compound	symmetry	system	theory	remark	(0/−1) CTL above the VBM [eV]
gadolinium niobate	P2/c, No. 13	Nb on the Gd site (Nb_{Gd})	ML-DD-RSH-CAM	further charges may be stable	5.16
ordered In₀.₁₂₅Ga₀.₈₇₅As	F-43m, No. 216	substitutional Mg on the In site (Mg_{In})	ML-DD-RSH-CAM	further charges may be stable	0.01
In1 Pa3 S6	R3, No. 146	S on the In site (S_{In})	ML-r2SCAN with HSE06 band edges	further charges may be stable	0.28
Ba2AsInS5	Cmc21	Si on As's site	ML-r2SCAN+rVV10 with HSE06 band edges	further charges may be stable	1.28
O13 P4 Sm2	C2/c, No. 15	substitutional Pt on the O site (Pt_{O})	ML-HSE06	further charges may be stable; 4f levels left out	4.31
Lu3ScS6	R3	S vacancy	ML-DD-RSH-CAM	further charges may be stable	3.50
magnesium indium sulfide	I-4, No. 82	native In interstitial (Inᵢ)	ML-r2SCAN with HSE06 band edges	further charges may be stable	2.98
AgMgPO4	P42/m	Ag vacancy	ML-r2SCAN with HSE06 band edges	further charges may be stable	1.39